Approximate values: calculated results with some random noise added.

For F on O's site next to Si on Ga's site in InGaZnO4 (P2/m, an ordered alloy), we find the approximate HSE06 hybrid DFT E_b (neutral pair from neutral constituents, > 0 is attractive) to be about -0.2 eV.
With exchange and correlation described by approximate HSE06 hybrid DFT, the E_b (neutral pair from neutral constituents, > 0 is attractive) for the Mg-vacancy pair (Mg_B–V_N) in BN (No. 216) (remark: v_N can rearrange into a lower defect) is about 7.12 eV.
We consider the Sb-Sb pair (Sb_Sn–Sb_Sn) in cassiterite (SnO2), for which the approximate HSE06 hybrid DFT E_b (neutral pair from neutral constituents, > 0 is attractive) is about -0.68 eV.
Evaluating the E_b (neutral pair from neutral constituents, > 0 is attractive) for the In-Sn pair (In_Si–Sn_Si) in Si with approximate HSE06 hybrid DFT gives about 0.09 eV.
The approximate HSE06 hybrid DFT functional places the E_b (neutral pair from neutral constituents, > 0 is attractive) for the B-vacancy pair (B_Ge–V_Si) in zinc-blende SiGe (alloy in an ordered configuration) at about 1.0 eV.
Our approximate HSE06 hybrid DFT estimate of the E_b (neutral pair from neutral constituents, > 0 is attractive) for the vacancy-vacancy pair (V_C–V_C) in C (No. 227) is about 4.60 eV.
If you need the E_b (neutral pair from neutral constituents, > 0 is attractive) for the F-Ga pair (F_O–Ga_Al) in corundum (Al2O3), approximate HSE06 hybrid DFT gives about 1.45 eV.
If you need the E_b (neutral pair from neutral constituents, > 0 is attractive) for F on O's site next to Mg on Si's site in α-quartz SiO2 (P3221) (remark: the host may rearrange around F_O(0); the host may rearrange around Mg_Si(0)), approximate HSE06 hybrid DFT gives 6.46 eV.
